Estimates, from a fitted model

# ML-estimated heat of formation [eV atom⁻¹]; ML-estimated highest phonon frequency [cm⁻¹]
Au2KSr is -0.49 133
Rb2PbCl4 is -1.79 181
Ce3Sc5O12 is -3.91 659
Mn2GaTi is -0.39 282
Cd2C is 0.58 371
Ce2SeO2 is -3.43 355
LiSb is -0.44 280
Ta4O7 is -2.75 728
Ni1.94Mg0.06GeO4 is -1.66 767
Co0.9Pd0.1 is -0.02 278
Ta0.6W0.4B2 is -0.50 853
ScSi0.35Zn2.65 is -0.48 304
NaGa is -0.17 223
H4CBr2N2 is -0.21 3409
NdN5O14 is -0.71 1745
Ga4H4 is 0.00 1950